Calculated results with some random noise added

Crystal; Space group; Case; Theory; Remark; Result
baddeleyite-type HfO2; -; Hf-site In adjacent to a Cu interstitial; approximate HSE; "the host may rearrange around In_Hf–Cu_i(-3); some electrons of In_Hf–Cu_i(-3) may be the host's own; a lower state of In_Hf–Cu_i(-3) may be missing"; E_b (energy cost of separating the pair) for (In(Hf)-Cu(i))[-3] from In(Hf)[-1] + Cu(i)[-1] + e⁻ 0.52 eV
α-quartz SiO2; -; vacancy-assisted diffusion of substitutional S on O sites, q = 0; approximate r²SCAN; At the highest saddle the closed shell isn't the lowest electronic state; migration energy barrier along the [0 0 1] direction 5.09 eV
4H-SiC; -; Si-site vacancy adjacent to a F interstitial; approximate HSE; "v_Si–F_i can rearrange into a lower defect; v_Si can rearrange into a lower defect"; E_b (energy cost of separating the pair) for (V(Si)-F(i))[-1] from V(Si)[0] + F(i)[-1] 3.27 eV
Si; -; substitutional Bi atom adjacent to interstitial Si; approximate HSE; -; E_b (energy cost of separating the pair) for (Bi(Si)-Si(i))[+1] from Bi(Si)[+1] + Si(i)[0] -0.18 eV
2H-MoS2; P63/mmc; Se on S's site next to interstitial H; approximate HSE; -; E_b (energy cost of separating the pair) for (Se(S)-H(i))[0] from Se(S)[0] + H(i)[0] -0.47 eV
C; Fd-3m; Mg on C's site next to N on C's site; approximate HSE; -; E_b (energy cost of separating the pair) for neutral defects 5.07 eV
α-Al2O3; -; Al-site Hf adjacent to Al-site La; approximate HSE; -; (+2/+1) charge transition level below the CBM 7.56 eV
HfZrO4; Pc; N on O's site next to Y on Zr's site, an ordered alloy; approximate HSE; -; E_b (energy cost of separating the pair) for Fermi energy at mid-gap -0.14 eV